Estimated by a model fitted to DFT

sapphire (aluminum(III) oxide), Cu in an interstitial position neighboring Cu in an interstitial position by ML-HSE (remark: shallow levels aren't counted) => (+5/+4) transition level above the valence band 0.22 eV
SiC (P63mc), Cu migration by the vacancy mechanism, 4H, on Si's site, paired with a vacancy of Si, charge -2 by ML-estimated r²SCAN => migration barrier 3.31 eV
rhombohedral lanthanum aluminium oxide (No. 167), migration of the N interstitial, rhombohedral, +1 charge state by ML-HSE => migration barrier 1.9 eV
diamond cubic elemental silicon, Li in an interstitial position neighboring substitutional Te by ML-predicted HSE => pairing energy (> 0 is attractive) for Fermi energy at the conduction band edge 0.43 eV
monoclinic gallium sesquioxide (No. 12), migration of the vanadium interstitial, β-phase, +2 charge state by ML-r²SCAN => migration barrier 0.95 eV
monoclinic ordered Hf0.5Zr0.5O2 (No. 7), H in an interstitial position neighboring a Be dopant on a Hf site, alloy in an ordered configuration by surrogate HSE => pairing energy (> 0 is attractive) for Fermi level at the host's own trapped hole's level 0.78 eV
cubic boron nitride (No. 216), S dopant on a N site neighboring a Cl dopant on a N site by ML-predicted HSE => pairing energy (> 0 is attractive) for Cl_N^{0} + S_N^{+1} + e⁻ → (Cl_N-S_N)^{0} 0.27 eV
cubic germanium (No. 227), migration of the Pd interstitial, diamond-cubic, +2 charge state by ML-r²SCAN => migration barrier 0.45 eV
α-quartz SiO2 (P3221), interstitial Cu next to interstitial Li by ML-HSE (remark: shallow levels aren't counted) => (+3/+2) triple donor level above the valence band 0.89 eV
hexagonal La2O3 (P-3m1), F on O's site next to interstitial vanadium (V, which isn't a vacancy) by surrogate HSE (remark: shallow levels aren't counted) => (−1/−2) double acceptor level above the valence band 4.85 eV
monoclinic HfO2 (P21/c), Y on Hf's site next to a vacancy of Hf by surrogate HSE => pairing energy (> 0 is attractive) for Y_Hf^{-1} + V_Hf^{-4} → (Y_Hf-V_Hf)^{-5} -0.62 eV
hexagonal moly disulfide (No. 194), migration of the Cu interstitial, bulk 2H, neutral by estimated HSE => migration barrier 0.59 eV
GaP (F-43m), C migration by the vacancy mechanism, zinc-blende, on P's site, paired with a vacancy of P, charge -2 by ML-estimated r²SCAN => migration barrier 2.63 eV
monoclinic zirconium(IV) oxide, W dopant on a Zr site neighboring a Ga dopant on a Zr site by surrogate HSE => pairing energy (> 0 is attractive) for Ga_Zr^{-1} + W_Zr^{+2} → (Ga_Zr-W_Zr)^{+1} 0.74 eV
CuAu-I ordered In0.5Ga0.5As, Y dopant on a Ga site neighboring a Mg dopant on a Ga site, alloy in an ordered configuration by ML-estimated HSE => pairing energy (> 0 is attractive) for Mg_Ga^{-1} + Y_Ga^{0} → (Mg_Ga-Y_Ga)^{-1} -0.03 eV
cubic carbon (No. 227), substitutional Pd neighboring substitutional B by ML-HSE (remark: shallow levels aren't counted) => (0/−1) acceptor level above the valence band 2.75 eV
wurtzite AlN (P63mc), As on N's site next to Ga on Al's site by ML-estimated HSE => pairing energy (> 0 is attractive) for As_N^{+2} + Ga_Al^{0} → (As_N-Ga_Al)^{+2} 0.29 eV
cubic yttrium sesquioxide (No. 206), P–vacancy pair moving on the O sublattice, bixbyite, -1 charge state by ML-r²SCAN => migration barrier 2.9 eV
cubic boron monoarsenide (No. 216), Cd–vacancy pair moving on the B sublattice, zinc-blende, neutral by ML-r²SCAN => migration barrier 3.85 eV
WS2 (P63/mmc), Hf migration by the interstitial mechanism, bulk 2H, charge +1 by surrogate HSE => migration barrier 1.66 eV
beta-Si3N4 (P63/m), interstitial C next to interstitial Cr by ML-estimated HSE (remark: shallow levels aren't counted) => (0/−1) acceptor level above the valence band 3.66 eV
tetragonal titanium(IV) oxide (No. 136), migration of the Ba interstitial, rutile, +2 charge state by surrogate HSE => migration barrier 1.73 eV
zincblende indium monophosphide (No. 216), Ge dopant on an In site neighboring a Cd dopant on an In site by ML-predicted HSE => pairing energy (> 0 is attractive) for neutral pair from neutral constituents 1.67 eV
cubic scandium sesquioxide (No. 206), O vacancy neighboring a Nb dopant on a Sc site by estimated HSE => pairing energy (> 0 is attractive) for Nb_Sc^{+2} + V_O^{+2} → (Nb_Sc-V_O)^{+4} -0.97 eV
InGaZnO4 (P2/m), Ca on Zn's site next to interstitial vanadium (V, which isn't a vacancy), an ordered alloy by estimated HSE => pairing energy (> 0 is attractive) for Ca_Zn^{0} + vanadium_i^{0} → (Ca_Zn-vanadium_i)^{0} 0.21 eV
cubic aluminium arsenide (No. 216), Zr–vacancy pair moving on the Al sublattice, zinc-blende, -2 charge state by estimated HSE => migration barrier 2 eV
MgO (Fm-3m), Ga on Mg's site next to Y on Mg's site by ML-HSE => pairing energy (> 0 is attractive) for Fermi energy at mid-gap -0.37 eV
α-quartz germanium(IV) oxide, Te dopant on an O site neighboring a Mg dopant on a Ge site by estimated HSE => pairing energy (> 0 is attractive) for neutral pair from neutral constituents 3.64 eV
zinc-blende SiGe (F-43m), P on Ge's site next to interstitial Mn, an ordered alloy by ML-HSE => pairing energy (> 0 is attractive) for P_Ge^{+1} + Mn_i^{+1} → (P_Ge-Mn_i)^{+2} -0.21 eV
zinc-blende GaAs (F-43m), Cd on Ga's site next to interstitial F by estimated HSE => pairing energy (> 0 is attractive) for Cd_Ga^{-1} + F_i^{+1} → (Cd_Ga-F_i)^{0} 0.36 eV